ML-r2SCAN predicts that LiCaCdAlS4 in Pc (remark: without LO-TO splitting) has a top zone-centre optical mode of 461 1/cm.

ML-r2SCAN+U+rVV10 predicts that RuBr3 in R-3 (remark: without LO-TO splitting) has a top zone-centre optical mode of 257 1/cm.